Learned estimates of DFT results for real and hypothetical materials (not simulated directly):

Formula  Symmetry  Theory  Result
Sn1 Yb1  P4/mmm, tetragonal  ML-r2SCAN meta-GGA  plasma frequency 4.63 eV
CuPd2Pt3  Cmmm  ML-r2SCAN meta-GGA  plasma frequency 5.77 eV
Bi6 Pt3 Y1  P-3, trigonal  ML-r2SCAN meta-GGA  plasma frequency 3.04 eV
SmPtIn  I41/acd  ML-r2SCAN meta-GGA  plasma frequency 3.00 eV
Al8 Au4 Bi1 Ca2 Sc1  Amm2, orthorhombic  ML-r2SCAN meta-GGA  plasma frequency 3.64 eV
Fe1 La6 Rh2  P2_1/c, monoclinic  ML-r2SCAN meta-GGA  plasma frequency 1.80 eV
Sr3Mn4Ag2RuAu8  P4mm  ML-r2SCAN meta-GGA  plasma frequency 3.34 eV
SrMg4Ni3Pb  Immm  ML-r2SCAN meta-GGA  plasma frequency 3.75 eV
Ga3 Hf3 Pd1 Pt2  P-62m, hexagonal  ML-r2SCAN meta-GGA  plasma frequency 2.98 eV
TiNiPd2Au8  P63/mcm  ML-r2SCAN meta-GGA  plasma frequency 3.84 eV
Gd1 Sc1  P31m, trigonal  ML-r2SCAN meta-GGA  plasma frequency 1.94 eV
Ir1 Mg6 Rb2  P-3m1, trigonal  ML-r2SCAN meta-GGA  plasma frequency 3.68 eV
Ag1 Ga1 Rh2  P4/mmm, tetragonal  ML-r2SCAN meta-GGA  plasma frequency 5.85 eV
Ni5 Pt6 Ta1  Cmmm, orthorhombic  ML-r2SCAN meta-GGA  plasma frequency 4.22 eV
Al1 La3 Mg2  P6_3/mcm, hexagonal  ML-r2SCAN meta-GGA  plasma frequency 2.52 eV
Cu5 Ga2 Zn5  R-3m, rhombohedral  ML-r2SCAN meta-GGA  plasma frequency 7.13 eV
HfTi3Nb2  C2/m  ML-r2SCAN meta-GGA  plasma frequency 2.87 eV
V3Se4  Cmmm  ML-r²SCAN+rVV10, from the Fermi surface  mean plasma frequency 0.93 eV
Fe1 O9 Re1 Sr3 V1  C2/m, monoclinic  ML-r2SCAN meta-GGA  plasma frequency 1.73 eV
Ba1 In1 Mg2 Ni1  P4/mmm, tetragonal  ML-r2SCAN meta-GGA  plasma frequency 3.00 eV
Th2Ga5Co9  Pnma  ML-r2SCAN meta-GGA  plasma frequency 1.80 eV
Ba1 Ca1 Ga1  I4mm, tetragonal  ML-r2SCAN meta-GGA  plasma frequency 3.30 eV
Al3 In1 La2 Ta2 Zn14  P-6m2, hexagonal  ML-r2SCAN meta-GGA  plasma frequency 2.97 eV
Ca1 Mg1 Ti4 Zr2  C2/m, monoclinic  ML-r²SCAN, from the Fermi surface  mean plasma frequency 1.87 eV
Zr3MnAl2Au3  C2/m  ML-r2SCAN meta-GGA  plasma frequency 2.08 eV
Al4 I3 La8 Ru2  P6_3/mmc, hexagonal  ML-r²SCAN+rVV10  plasma frequency 1.43 eV
Co8 La1  I4/mmm, tetragonal  ML-r2SCAN meta-GGA  plasma frequency 3.79 eV
Al2 Ba2 Pd1  R-3m, rhombohedral  ML-r2SCAN meta-GGA  plasma frequency 3.07 eV
Sc2CrC2  C2/c  ML-r2SCAN meta-GGA  plasma frequency 2.01 eV
Mg1 Ru2  Cmcm, orthorhombic  ML-r2SCAN meta-GGA  plasma frequency 4.47 eV
MgSn3Co4  R-3m  ML-r2SCAN meta-GGA  plasma frequency 3.81 eV
Ca2 La3 Si2  C2/m, monoclinic  ML-r2SCAN meta-GGA  plasma frequency 1.66 eV